Estimated by a model fitted to DFT

| compound | functional | remark | work of separation W_sep [J/m2] |
|---|---|---|---|
| Pt (001) on top of Sn-terminated Ti2SnC (0001) | ML-estimated r2SCAN+rVV10 | this method has passed no lab check, and failed one on pairs that react | 4.01 |
| tetragonal Ta2Si (112) on a hexagonal NbSi2 (0001) substrate | ML-estimated r2SCAN+rVV10 | - | 4.4 |
| tetragonal Ta2B (001) on an orthorhombic Sb2Se3 (101) substrate | ML-estimated r2SCAN+rVV10 | this method failed a lab check: work of separation | 2.79 |
| P63/mmc Mo2GaC(0001) on R-3c InF3(10-14) | ML-estimated r2SCAN+rVV10 | this method failed a lab check: work of separation | 2.19 |
| tetragonal TiAlN2 (001) [rock salt (100)] on a cubic TiPtSn (100) substrate | ML-estimated r2SCAN+rVV10 | this method failed a lab check: work of separation | 1.91 |
| hexagonal BN (0001) on a trigonal Ag2BaS2 (0001) substrate | ML-estimated r2SCAN+rVV10 | - | 0.44 |
| tetragonal MoO2 (101) on a tetragonal W5Si3 (101) substrate | ML-estimated r2SCAN+rVV10 | - | 3.27 |
| cubic LaPb3 (110) on a fcc Al (111) substrate | ML-estimated r2SCAN+rVV10 | - | 1.32 |
| tetragonal PbTiO3 (100) on an orthorhombic LaScO3 (100) substrate | ML-estimated r2SCAN+rVV10 | - | 1.84 |
| Pm-3m TbMg(110) on Pm-3m NdCd(100) | ML-estimated r2SCAN+rVV10 | - | 1.84 |
| tetragonal Zr3Te (100) on a rock-salt HoS (100) substrate | ML-estimated r2SCAN+rVV10 | - | 1.7 |
| cubic Si (110) on a rhombohedral NaHoS2 (10-14) substrate | ML-estimated r2SCAN+rVV10 | - | 0.89 |
| cubic BaZrO3 (100) on a tetragonal AlGaAs2 (001) [zincblende (100)] substrate | ML-estimated r2SCAN+rVV10 | - | 1.29 |
| cubic K2Se (111) on a tetragonal TmOI (001) substrate | ML-estimated r2SCAN+rVV10 | - | 0.2 |
| Fd-3m YPt2(111) on Fm-3m Al(111) | ML-estimated r2SCAN+rVV10 | - | 3.91 |
| cubic ScPt3 (100) on a cubic AlAs (110) substrate | ML-estimated r2SCAN+rVV10 | this method failed a lab check: work of separation | 2.63 |
| Pmc21 ScAlN2(010) [wurtzite (10-10)] on R-3 BaSnF6(11-20) | ML-estimated r2SCAN+rVV10 | - | 1.71 |
| cubic CsPbCl3 (100) on a cubic BaO (100) substrate | ML-estimated r2SCAN+rVV10 | - | 0.66 |
| Pm-3m HoHg(110) on Pnma Ru2Si(100) | ML-estimated r2SCAN+rVV10 | - | 3.58 |
| cubic CoSi2 (111) on a β-Ag2MoO4 (111) substrate | ML-estimated r2SCAN+rVV10 | this method failed a lab check: work of separation | 1.49 |
| hexagonal Ti (10-11) on a tetragonal CdSiAs2 (110) substrate | ML-estimated r2SCAN+rVV10 | this method failed a lab check: work of separation | 2.89 |
| perovskite NdRhO3 (100) on a tetragonal TlInSe2 (110) substrate | ML-estimated r2SCAN+rVV10 | - | 1.18 |
| Pnma TiSi(210) on Cmcm TiSi2(001) | ML-estimated r2SCAN+rVV10 | - | 2.41 |
| cubic TiC (100) on a cubic BaSe (100) substrate | ML-estimated r2SCAN+rVV10 | this method failed a lab check: work of separation | 0.52 |